Compound & Space group & System & Theory & Wave-like tunneling share of κ$_{L}$ in percent \\
\hline
Sc2In3CuS8 & P1 & at 300 K & ML-r2SCAN+rVV10 & 10.1 \\
MgZnHfO4 & Imma & at 300 K & ML-DFT (r2SCAN) & 3.4 \\
FeCr$_{2}$SiO$_{6}$ & R3 & for T = 300 K & ML-r2SCAN+U & 1.8 \\
CdBaF$_{4}$ & I4/mcm & for T = 300 K & ML-DFT (r2SCAN) & 24.5 \\
CsSmPdO$_{3}$ & C2/m & for T = 300 K & ML-DFT (r2SCAN) & 7.0 \\
HgAl4P4Te & R3m & at 300 K & ML-r2SCAN+rVV10 & 2.1 \\
Ca$_{4}$ScN$_{3}$F$_{2}$ & I-4c2 & for T = 300 K & ML-DFT (r2SCAN) & 8.2 \\
ordered K$_{2}$Si$_{0.5}$Ge$_{0.5}$N$_{2}$ & Ibam & for T = 300 K & ML-r2SCAN+rVV10 & 8.2 \\
EuCu4TiO(PO4)4 & Amm2 & at 300 K & ML-DFT (r2SCAN) & 25.1 \\
BiCl$_{3}$O$_{8}$ & P6$_{3}$mc & for T = 300 K & ML-DFT (r2SCAN) & 41.8 \\
InScO$_{3}$ & Pnma & for T = 300 K & ML-DFT (r2SCAN) & 19.3 \\
Ba$_{8}$HfFeRuRhO$_{13}$ & C2/m & for T = 300 K & ML-r2SCAN+U & 11.9 \\
ordered Na$_{0.5}$Li$_{0.5}$AlTe$_{2}$ & I-4 & for T = 300 K & ML-DFT (r2SCAN) & 6.0 \\
LiNiF3 & Pnma & at 300 K & ML-r2SCAN+U & 12.7 \\
Li3NbTeS3 & P-43m & at 300 K & ML-r2SCAN+rVV10 & 6.4 \\
ordered Zr$_{0.75}$Ti$_{0.25}$O$_{2}$ & P-43m & for T = 300 K & ML-DFT (r2SCAN) & 17.1 \\
Ba$_{3}$Na$_{5}$Tl$_{2}$P$_{9}$O$_{29}$ & P-1 & for T = 300 K & ML-DFT (r2SCAN) & 48.8 \\
GdInSe2 & R-3m & at 300 K & ML-DFT (r2SCAN) & 11.6 \\
Mg2CoWO6 & P21/c & at 300 K & ML-r2SCAN+U & 14.2 \\
InAg$_{3}$Bi$_{4}$Se$_{9}$ & Amm2 & for T = 300 K & ML-DFT (r2SCAN) & 41.3 \\
Rb$_{2}$SrNp$_{2}$O$_{7}$ & I4/mmm & for T = 300 K & ML-r2SCAN+U & 13.5 \\
Ba$_{3}$Te$_{2}$S & P-3m1 & for T = 300 K & ML-r2SCAN+rVV10 & 3.0 \\
AlRuO$_{4}$ & P2$_{1}$/c & for T = 300 K & ML-DFT (r2SCAN) & 1.5 \\
Lu$_{3}$UO$_{6}$Cl$_{3}$ & P6$_{3}$/m & for T = 300 K & ML-DFT (r2SCAN) & 19.7 \\
TlSm2CuS4 & Cmcm & at 300 K & ML-DFT (r2SCAN) & 10.2 \\
SrLa2O4 & Cmcm & at 300 K & ML-DFT (r2SCAN) & 13.2 \\
GeW$_{3}$Se$_{8}$ & P-6m2 & for T = 300 K & ML-r2SCAN+rVV10 & 0.3 \\
InGaO$_{3}$ & R-3 & for T = 300 K & ML-DFT (r2SCAN) & 3.6 \\
RaCu(CO$_{3}$)F$_{2}$ & Imma & for T = 300 K & ML-DFT (r2SCAN) & 17.3 \\
Ba$_{2}$SnTe$_{4}$ & P2$_{1}$/c & for T = 300 K & ML-r2SCAN+rVV10 & 33.9 \\
MgNiCoF$_{6}$ & P4$_{2}$nm & for T = 300 K & ML-r2SCAN+U & 6.1 \\
calcium dichloride (CaCl$_{2}$) & Pnnm & for T = 300 K & ML-r2SCAN+rVV10 & 8.7 \\